Learned estimates of DFT results for known or invented materials (not calculations)

ML-r2SCAN gives Ga<sub>3</sub>SnPd<sub>12</sub>Pt<sub>4</sub>Au<sub>2</sub> (C2/m) an interband imaginary permittivity ε″ at 0.5 eV of 103.